# Approximate values from a learned model for possibly hypothetical materials

[ML-HSE06 with spin–orbit coupling] Ge/Ga₀.₈₁₂₅Al₀.₁₈₇₅As, (110) orientation, at the in-plane lattice constant of Ge: predicted band gap of Al₀.₁₈₇₅Ga₀.₈₁₂₅As = 1.5 eV
[ML-HSE06 with spin–orbit coupling] In₀.₃₁₂₅Ga₀.₆₈₇₅As₀.₁₈₇₅Sb₀.₈₁₂₅/Ga₀.₇₅In₀.₂₅Sb, (110) orientation, at the in-plane lattice constant of GaSb: predicted band gap of In₀.₂₅Ga₀.₇₅Sb = 0.41 eV
[ML-HSE06 with spin–orbit coupling] Al₀.₂₅In₀.₇₅As/In₀.₁₂₅Al₀.₈₇₅As₀.₃₁₂₅P₀.₆₈₇₅, (001) orientation, at the in-plane lattice constant of InP: predicted band gap of In₀.₁₂₅Al₀.₈₇₅As₀.₃₁₂₅P₀.₆₈₇₅ = 1.6 eV
[ML-HSE06 with spin–orbit coupling] In₀.₃₁₂₅Ga₀.₆₈₇₅As₀.₁₈₇₅Sb₀.₈₁₂₅/In₀.₂₅Al₀.₇₅As₀.₁₈₇₅Sb₀.₈₁₂₅, (110) orientation, at the in-plane lattice constant of InAs: predicted band gap of In₀.₂₅Al₀.₇₅As₀.₁₈₇₅Sb₀.₈₁₂₅ = 1.3 eV
[ML-HSE06 with spin–orbit coupling] GaSb₀.₄₃₇₅As₀.₅₆₂₅/Hg₀.₀₆₂₅Zn₀.₉₃₇₅Se₀.₃₇₅Te₀.₆₂₅, (110) orientation, at the in-plane lattice constant of InP: predicted band gap of Hg₀.₀₆₂₅Zn₀.₉₃₇₅Se₀.₃₇₅Te₀.₆₂₅ = 1.7 eV
[ML-HSE06 with spin–orbit coupling] Hg₀.₃₁₂₅Mg₀.₆₈₇₅Se₀.₁₈₇₅Te₀.₈₁₂₅/CdTe₀.₅Se₀.₅, (001) orientation, at the in-plane lattice constant of CdTe: predicted band gap of CdSe₀.₅Te₀.₅ = 1.0 eV
[ML-HSE06 with spin–orbit coupling] GaSb₀.₇₅As₀.₂₅/In₀.₅Al₀.₄₃₇₅Ga₀.₀₆₂₅As₀.₈₇₅Sb₀.₁₂₅, (110) orientation, at the in-plane lattice constant of GaSb: predicted band gap of In₀.₅Al₀.₄₃₇₅Ga₀.₀₆₂₅As₀.₈₇₅Sb₀.₁₂₅ = 0.6 eV
[ML-HSE06 with spin–orbit coupling] Mg0.1875Zn0.8125O/In0.125Ga0.875N on GaN(0001): predicted band gap of In₀.₁₂₅Ga₀.₈₇₅N = 2.5 eV
[ML-HSE06 with spin–orbit coupling] Ga₀.₈₁₂₅Al₀.₁₈₇₅As/In₀.₂₅Al₀.₁₂₅Ga₀.₆₂₅As, (001) orientation, at the in-plane lattice constant of GaAs: predicted band gap of In₀.₂₅Al₀.₁₂₅Ga₀.₆₂₅As = 1.2 eV
[ML-HSE06 with spin–orbit coupling] In0.375Ga0.625As/GaAs on GaP(001): predicted band gap of GaAs = 1.4 eV
[ML-HSE06 with spin–orbit coupling] In₀.₆₂₅Al₀.₁₈₇₅Ga₀.₁₈₇₅As/Ga₀.₅In₀.₅As, (110) orientation, at the in-plane lattice constant of InP: predicted band gap of In₀.₅Ga₀.₅As = 0.64 eV
[ML-HSE06 with spin–orbit coupling] In₀.₁₈₇₅Al₀.₃₇₅Ga₀.₄₃₇₅P/Ga₀.₆₈₇₅In₀.₃₁₂₅As, (001) orientation, at the in-plane lattice constant of In₀.₅₆₂₅Al₀.₄₃₇₅P: predicted band gap of In₀.₃₁₂₅Ga₀.₆₈₇₅As = 0.8 eV
[ML-HSE06 with spin–orbit coupling] Ga₀.₄₃₇₅In₀.₅₆₂₅As/InAs, (001) orientation, at the in-plane lattice constant of InAs: predicted band gap of InAs = 0.29 eV
[ML-HSE06 with spin–orbit coupling] Mg₀.₅₆₂₅Cd₀.₄₃₇₅S/MgS, (110) orientation, at the in-plane lattice constant of GaSb: predicted band gap of MgS = 2.9 eV
[ML-HSE06 with spin–orbit coupling] In0.1875Al0.375Ga0.4375N/GaN on ZnO(10−10): predicted band gap of GaN = 3.0 eV
[ML-HSE06 with spin–orbit coupling] Si₀.₇₅Ge₀.₁₈₇₅Sn₀.₀₆₂₅/Ge₀.₇₅Si₀.₂₅, (110) orientation, at the in-plane lattice constant of Ge: predicted band gap of Si₀.₂₅Ge₀.₇₅ = 0.9 eV
[ML-HSE06 with spin–orbit coupling] InAs0.9375Sb0.0625/GaAs0.8125Sb0.1875 on InAs(001): predicted band gap of GaAs₀.₈₁₂₅Sb₀.₁₈₇₅ = 0.27 eV
[ML-HSE06 with spin–orbit coupling] AlP/Ge₀.₈₇₅Si₀.₁₂₅, (001) orientation, at the in-plane lattice constant of InP: predicted band gap of Si₀.₁₂₅Ge₀.₈₇₅ = 0.40 eV
[ML-HSE06 with spin–orbit coupling] InP/GaAs0.875P0.125 on GaAs(001): predicted band gap of GaAs₀.₈₇₅P₀.₁₂₅ = 1.4 eV
[ML-HSE06 with spin–orbit coupling] In0.25Al0.75P/In0.3125Ga0.6875As on GaAs(001): predicted band gap of In₀.₃₁₂₅Ga₀.₆₈₇₅As = 0.9 eV
[ML-HSE06 with spin–orbit coupling] Al0.8125Ga0.1875As/Al0.125In0.875As0.6875Sb0.3125 on GaAs(001): predicted band gap of Al₀.₁₂₅In₀.₈₇₅As₀.₆₈₇₅Sb₀.₃₁₂₅ = 0.30 eV
[ML-HSE06 with spin–orbit coupling] GaAs₀.₄₃₇₅P₀.₀₆₂₅Sb₀.₅/InP, (110) orientation, at the in-plane lattice constant of In₀.₄₉Ga₀.₅₁As: predicted band gap of InP = 1.4 eV
[ML-HSE06 with spin–orbit coupling] Al₀.₈₇₅In₀.₁₂₅As/AlP₀.₄₃₇₅As₀.₅₆₂₅, (110) orientation, at the in-plane lattice constant of Ge: predicted band gap of AlAs₀.₅₆₂₅P₀.₄₃₇₅ = 2.0 eV
[ML-HSE06 with spin–orbit coupling] Ga₀.₇₅In₀.₂₅P/Sn₀.₀₉₃₇₅Ge₀.₉₀₆₂₅, (001) orientation, at the in-plane lattice constant of In₀.₃₇₅Ga₀.₆₂₅P: predicted band gap of Ge₀.₉₀₆₂₅Sn₀.₀₉₃₇₅ = 0.37 eV
[ML-HSE06 with spin–orbit coupling] GaN/Mg₀.₁₂₅Cd₀.₀₆₂₅Zn₀.₈₁₂₅O, (0001) orientation, at the in-plane lattice constant of GaN: predicted band gap of Mg₀.₁₂₅Cd₀.₀₆₂₅Zn₀.₈₁₂₅O = 2.6 eV
[ML-HSE06 with spin–orbit coupling] Ge/Al₀.₁₈₇₅Ga₀.₈₁₂₅As₀.₅P₀.₃₇₅Sb₀.₁₂₅, (001) orientation, at the in-plane lattice constant of GaAs: predicted band gap of Al₀.₁₈₇₅Ga₀.₈₁₂₅As₀.₅P₀.₃₇₅Sb₀.₁₂₅ = 1.6 eV
[ML-HSE06 with spin–orbit coupling] GaAs0.6875Sb0.3125/Ge on InP(110): predicted band gap of Ge = 0.24 eV
[ML-HSE06 with spin–orbit coupling] In0.1875Al0.625Ga0.1875N/GaN on InP(0001): predicted band gap of GaN = 2.1 eV
[ML-HSE06 with spin–orbit coupling] InAs0.3125P0.6875/InP on In0.9375Al0.0625As(001): predicted band gap of InP = 1.1 eV
[ML-HSE06 with spin–orbit coupling] Ga₀.₇₅In₀.₂₅Sb/In₀.₂₅Al₀.₆₂₅Ga₀.₁₂₅Sb, (001) orientation, at the in-plane lattice constant of GaSb: predicted band gap of In₀.₂₅Al₀.₆₂₅Ga₀.₁₂₅Sb = 1.2 eV
[ML-HSE06 with spin–orbit coupling] Ga₀.₇₅In₀.₂₅As/MgSe, (001) orientation, at the in-plane lattice constant of Zn₀.₇₅Cd₀.₂₅Se: predicted band gap of MgSe = 3.4 eV
[ML-HSE06 with spin–orbit coupling] Ga₀.₀₆₂₅Al₀.₉₃₇₅As/InP, (001) orientation, at the in-plane lattice constant of GaAs₀.₉₃₇₅Sb₀.₀₆₂₅: predicted band gap of InP = 1.4 eV